Approximate values from a learned model for materials that may not exist

crystal & symmetry & functional & result \\
\hline
Sn3BSe2 & C2/c & ML-r2SCAN+rVV10 & plasma frequency 3.58 eV \\
Hf5Si2Cu & I4/mmm, No. 139 & ML-DFT (r2SCAN) & plasma frequency 3.28 eV \\
Al3CuMg3Si2 & C2/m, No. 12 & ML-DFT (r2SCAN) & plasma frequency 4.52 eV \\
Sn8Pd3Fe3 & Immm, No. 71 & ML-DFT (r2SCAN) & plasma frequency 2.75 eV \\
Sn3Ti2Hf3 & P6_3/mcm, No. 193 & ML-DFT (r2SCAN) & plasma frequency 2.25 eV \\
Ca3Al3Ag20Pd4 & Fmmm & ML-DFT (r2SCAN) & plasma frequency 4.84 eV \\
InMgSr2 & Cmcm, No. 63 & ML-DFT (r2SCAN) & plasma frequency 2.59 eV \\
Li4DyAl8 & I4/mmm & ML-DFT (r2SCAN) & plasma frequency 4.46 eV \\
Sr3ZnFe2B12Ir19 & P4/nmm, No. 129 & ML-DFT (r2SCAN) & plasma frequency 2.85 eV \\
BaIrAgZn & Cmc21 & ML-DFT (r2SCAN) & plasma frequency 3.33 eV \\
Ni7La2P4 & Pmn2_1, No. 31 & ML-DFT (r2SCAN) & plasma frequency 1.82 eV \\
HfPd5Zn4 & P4/mmm & ML-DFT (r2SCAN) & plasma frequency 5.42 eV \\
V6TaTmSiC5 & P4/nmm, No. 129 & ML-DFT (r2SCAN) & plasma frequency 2.96 eV \\
Re6Fe5 & P2_1/c, No. 14 & ML-r2SCAN, from the Fermi surface & mean plasma frequency 2.53 eV \\
Zn11AuHf & P-1, No. 2 & ML-DFT (r2SCAN) & plasma frequency 4.77 eV \\
FeYSi & P2_1/c, No. 14 & ML-DFT (r2SCAN) & plasma frequency 1.45 eV \\
SrGeSb2 & I4/mmm, No. 139 & ML-r2SCAN+rVV10 & plasma frequency 3.96 eV \\
Bi3TeO7 & C2221 & ML-DFT (r2SCAN) & plasma frequency 1.51 eV \\
Zn2Ni2La3Si4 & Immm, No. 71 & ML-DFT (r2SCAN) & plasma frequency 3.03 eV \\
InRu3Nb2 & P6_3/mmc, No. 194 & ML-DFT (r2SCAN) & plasma frequency 3.15 eV \\
Sn3Ti2Y4N3 & I4/mmm, No. 139 & ML-DFT (r2SCAN) & plasma frequency 2.65 eV \\
Be2RuFe3W2 & P3m1, No. 156 & ML-DFT (r2SCAN) & plasma frequency 2.43 eV \\
Al6Rh5Sn & P312, No. 149 & ML-DFT (r2SCAN) & plasma frequency 4.10 eV \\
Ir6GaAlSc3Mg6 & P4/mmm, No. 123 & ML-DFT (r2SCAN) & plasma frequency 3.86 eV \\
Al2ThGe2 & I4/mmm, No. 139 & ML-DFT (r2SCAN) & plasma frequency 5.37 eV \\
Pt28Ga3La & Imma, No. 74 & ML-DFT (r2SCAN) & plasma frequency 3.39 eV \\
HfInGa7P3Rh15 & Pmmn, No. 59 & ML-DFT (r2SCAN) & plasma frequency 2.88 eV \\
Rh2IrMn3CaC3 & I4/mmm, No. 139 & ML-DFT (r2SCAN) & plasma frequency 2.79 eV \\
Ir3RhCa2Sb4 & P-4m2, No. 115 & ML-DFT (r2SCAN) & plasma frequency 3.74 eV \\
PtSnZrMg & Pm, No. 6 & ML-DFT (r2SCAN) & plasma frequency 2.37 eV \\
ScO3C3 & P6_3/mmc, No. 194 & ML-DFT (r2SCAN) & plasma frequency 2.77 eV \\
RuZnPt6Ba2 & R-3m, No. 166 & ML-DFT (r2SCAN) & plasma frequency 2.32 eV \\